Rough figures, taken from calculations and perturbed at random.

Approximate HSE segregation energy from bulk GaN for C substituting for N at the AlN/GaN(0001) heterointerface (2.85·10¹⁴ at./cm²): 0.01 eV.
Going by approximate r²SCAN+rVV10 with HSE06 band edges, the Schottky barrier height for electrons for Pm-3n W(100) on Pbcn CaNb2O6(010) (remark: this method failed a lab check: a barrier's change between two metals on one substrate) should be about 0.27 eV.
Next is a complex of Cu at an interstitial site and C at the O position in alpha-Al₂O₃ (remark: C_O–Cu_i(+4) may not be converged; a level of C_O–Cu_i may be missing), where approximate PBE0 puts the Eb (positive if bound) for (C_{O}–Cuᵢ)•••• formed from C_{O}•• + Cuᵢ•• at about 0.31 eV.
For interstitial F (Fᵢ) diffusion in rutile TiO₂ (1- charge state) (remark: In r2SCAN a form with the displaced host atom further from the guest, or the host further rearranged, lies up to 0.2 eV below the lowest compact form), the upper bound on the 3D migration barrier at the approximate r²SCAN level of theory is about 0.6 eV.
Question: For a substitutional aluminum impurity at the amorphous-Ti₀.₅₀Si₀.₅₀-on-Si contact (sample 23, atomic plane 1, Si site 1, first shell of 1 Ti and 4 Si), what is the energy change on segregation from the bulk in approximate HSE06 with spin–orbit coupling? Answer: about -1.14 eV.
As for Fd3̄m La₂Zr₂O₇(110) grown on F4̄3m GaP(110), the CBO (La₂Zr₂O₇ relative to GaP) with approximate r²SCAN+rVV10 with HSE06 band edges comes out at 1.11 eV.
The band line-up shift (Si₀.₅Ge₀.₅ minus Si) obtained with approximate r²SCAN for O as an interstitial at the interface of Si0.5Ge0.5 on Si(001) (0.84×10¹⁴ per cm²) (remark: the alloy is an ordered stand-in) is 0.02 eV.
This section concerns Ti at the Si position in beta-Si₃N₄, whose (−/2−) level relative to the valence band maximum in approximate PBE0 is 6.1 eV.
